Machine-learning estimates, not calculations

## 3C-SiC, Cl on C's site next to In on Si's site
estimated HSE06 results
stabilization energy of the pair in Cl_C(+1) + In_Si(-1) → Cl_C–In_Si(0): 1.33 eV

## rutile (TiO2), single O vacancy paired with an extra Cl atom between lattice sites at nearest-neighbour distance
surrogate HSE06 results
binding energy of the complex formed via v_O(+2) + Cl_i(+1) → v_O–Cl_i(+3): 0.5 eV

## monoclinic ZrO2 [P21/c], Ga_O-Ga_Zr pair
ML-predicted HSE06 results
neutral complex dissociation energy: 4.04 eV

## baddeleyite-type HfO2, nearest-neighbour pair of one O atom in an interstitial position and an empty Hf lattice site
surrogate HSE06 results
binding energy of the pair in charge state 0: 1.94 eV

## bixbyite In2O3, Sb_In substitutional defect and substitutional C on the O site side by side
estimated HSE06 results
neutral binding energy: 1.06 eV

## silicon, single Al atom replacing Si immediately neighbouring Ag at a site normally held by Si
surrogate HSE06 results
pair binding energy for a Fermi level at the valence band's top: 1.32 eV

## wurtzite GaN, nearest-neighbour configuration of the O_N substitutional defect and interstitial O
surrogate HSE06 results
charge-conserving binding energy for O_N(+1) + O_i(0) → O_N–O_i(+1): 0.4 eV

## β-Si3N4, complex of substitutional Sn on the Si site and substitutional Hf on the Si site at nearest-neighbour separation
ML-predicted HSE06 results
binding energy (positive if they attract) (Hf_Si(0) + Sn_Si(0) → Hf_Si–Sn_Si(0)): -0.1 eV

## α-quartz SiO2, Zn_Si-Zr_Si pair
ML-estimated HSE06 results
complex binding energy, Zn_Si(-2) + Zr_Si(0) → Zn_Si–Zr_Si(-2): 0.04 eV

## α-Al2O3 [R-3c], nearest-neighbour pair of a single Ba atom replacing Al and F occupying one O site
ML-HSE06 results
fixed-charge binding energy (q = -3): 1.3 eV

## orthorhombic Si2N2O, complex of Ge substituting for Si and Mo on the Si sublattice at nearest-neighbour separation
ML-predicted HSE06 results
charge-neutral pair binding energy: 0.11 eV

## InGaZnO4 [P2/m], B_Ga-Ca_Zn complex, an ordered alloy
ML-HSE06 results
binding energy (positive if they attract) (B_Ga(0) + Ca_Zn(0) → B_Ga–Ca_Zn(0)): 0.31 eV